Surrogate-model predictions

P63/mmc Be(10-11) on P21/c Pt5Se4(001) was studied in surrogate r²SCAN+rVV10, where its work of separation W_sep equals 1.83 J/m^2. Within surrogate r²SCAN+rVV10, I4/mmm TiH2(101) grown on I4/m Nb5Se4(110) is found to have a work of separation W_sep of 1.32 J/m^2. R-3m KLaO2(10-14) grown on Fm-3m NaI(100) was studied in surrogate r²SCAN+rVV10, where its work of separation W_sep equals 0.4 J/m^2. Pm-3n V3Sb(100) grown on Fd-3m YRh2(100) was studied in surrogate r²SCAN+rVV10, where its work of separation W_sep equals 4.02 J/m^2. Within surrogate r²SCAN+rVV10, R-3m RbLaS2(0001) on I4/mcm RbN3(100) is found to have a work of separation W_sep of 0.21 J/m^2. Within surrogate r²SCAN+rVV10, C2/m TiO(001) on I4/mmm TiAl3(001) is found to have a work of separation W_sep of 2.3 J/m^2. I41/amd Mo2N(101) grown on P63/mmc V2AlC(0001) was studied in surrogate r²SCAN+rVV10, where its work of separation W_sep equals 5.09 J/m^2. P-6m2 NbN(10-10) grown on I4/mcm W2B(211) was studied in surrogate r²SCAN+rVV10, where its work of separation W_sep equals 3.24 J/m^2. Within surrogate r²SCAN+rVV10, P-6m2 MoP(10-11) grown on Im-3m Li(111) is found to have a work of separation W_sep of 2.55 J/m^2. R-3m PdCoO2(0001) on Pbam Ca2SnO4(010) was studied in surrogate r²SCAN+rVV10 (remark: this method failed a lab check: work of separation), where its work of separation W_sep equals 2.46 J/m^2. Within surrogate r²SCAN+rVV10, Fd-3m YPt2(110) grown on Pm-3n Nb3Pt(110) is found to have a work of separation W_sep of 4.81 J/m^2. Pm-3m HfRu(110) grown on P63/mmc YSF(10-10) was studied in surrogate r²SCAN+rVV10 (remark: this method failed a lab check: work of separation), where its work of separation W_sep equals 1.44 J/m^2. Pm-3m TaIr3(110) grown on I41/amd Sn(100) was studied in surrogate r²SCAN+rVV10, where its work of separation W_sep equals 3.74 J/m^2. I4/mcm V5Si3(101) on P2/c ScNbO4(010) was studied in surrogate r²SCAN+rVV10 (remark: this method failed a lab check: work of separation), where its work of separation W_sep equals 1.67 J/m^2. Within surrogate r²SCAN+rVV10, I41md NbAs(001) grown on P63/mmc Ho(10-10) is found to have a work of separation W_sep of 3.53 J/m^2. I41/amd Sn(100) grown on Fm-3m Au(100) was studied in surrogate r²SCAN+rVV10, where its work of separation W_sep equals 1.89 J/m^2. Within surrogate r²SCAN+rVV10, I41/amd ScVO4(110) grown on P63mc ZnO(11-20) is found to have a work of separation W_sep of 0.74 J/m^2. Fd-3m TiW(111) [bcc (111)] grown on R-3m MoB2(10-14) was studied in surrogate r²SCAN+rVV10, where its work of separation W_sep equals 4.4 J/m^2. Within surrogate r²SCAN+rVV10, R-3m HgIn(10-14) grown on Fd-3m C(110) (remark: this method failed a lab check: work of separation) is found to have a work of separation W_sep of 2.08 J/m^2. FeSi-type CoSi(110) covered by Al3Sc(111) was studied in surrogate r²SCAN+rVV10 (remark: this method has passed no lab check, and failed one on pairs that react), where its work of separation W_sep equals 2.62 J/m^2. P-6m2 NbN(10-11) grown on P4/mmm TiAl(101) was studied in surrogate r²SCAN+rVV10, where its work of separation W_sep equals 3.55 J/m^2. I4/mmm In(001) on P-6m2 MoP(0001) was studied in surrogate r²SCAN+rVV10, where its work of separation W_sep equals 3.2 J/m^2. P63/mmc Hf(10-11) on Cmcm SnSe(010) was studied in surrogate r²SCAN+rVV10 (remark: this method failed a lab check: work of separation), where its work of separation W_sep equals 2.71 J/m^2. P63/mmc Be(0001) on P42/mnm ZnF2(110) was studied in surrogate r²SCAN+rVV10 (remark: this method failed a lab check: work of separation), where its work of separation W_sep equals 0.8 J/m^2.